Importantly, the ML-estimated bulk modulus of ZnPdO<sub>2</sub> is 181 GPa.
The ML-estimated bulk modulus of V<sub>21</sub>Se<sub>8</sub> is close to 156 GPa.
At room temperature, Nd2Zr2TiGe2O13 has an ML-estimated bulk modulus of 150 gigapascals.
// Rb<sub>2</sub>Mg(CO<sub>3</sub>)<sub>2</sub> (R-3m): ML-estimated polycrystalline bulk modulus is 52 GPa